W2Ba3O9 (P63/mmc), Ni replacing W; ML-HSE06 (remark: further charges may be stable); transition level above valence band (+1/0): 0.99 eV
Ag2MgSe2 (Pnma), interstitial H; ML-r²SCAN with HSE06 band edges (remark: further charges may be stable); transition level above valence band (+1/0): 1.04 eV
LaBaSbO5 (P-1), In replacing La; ML-HSE06 (remark: further charges may be stable); transition level above valence band (+1/0): 0.80 eV
β-silver aluminate, Cl replacing O; ML-r²SCAN with HSE06 band edges (remark: further charges may be stable); transition level above valence band (+1/0): 2.36 eV
SbO5P (P4/n), Sb vacancy; ML-HSE06 (remark: further charges may be stable); transition level above valence band (+1/0): 1.63 eV
Mn7CdSe8 (F-43m), Se antisite on the Cd site; ML-r²SCAN with HSE06 band edges (remark: further charges may be stable); transition level above valence band (+1/0): 0.60 eV
TiGa2ZnO6 (C2), Ta replacing Zn; ML-r²SCAN with HSE06 band edges (remark: further charges may be stable); transition level above valence band (+1/0): 3.89 eV
Sc2S3O12 (Pbcn), S on Sc's site; ML-r²SCAN with HSE06 band edges (remark: further charges may be stable); transition level above valence band (+1/0): 2.91 eV
VAu3Te4 (P-43m), In replacing Au; ML-HSE06 (remark: further charges may be stable); transition level above valence band (+1/0): 0.28 eV
trigonal magnesium antimonide, Sb vacancy; ML-DD-RSH-CAM (remark: further charges may be stable); transition level above valence band (+1/0): 0.63 eV
Si (Fd-3m), Ge on Si's site; ML-r2SCAN (remark: further charges may be stable); transition level above valence band (+1/0): 0.01 eV
ZrMgN2 (R-3m), interstitial H; ML-r²SCAN with HSE06 band edges (remark: further charges may be stable); transition level above valence band (+1/0): 2.02 eV